ML-HSE06 + SOC gives an AlAs0.8125Sb0.1875/In0.375Ga0.625As heterostructure on a (001) InP substrate (remark: this method failed a lab check) an Ec(second layer) - Ec(first layer) of -0.65 eV.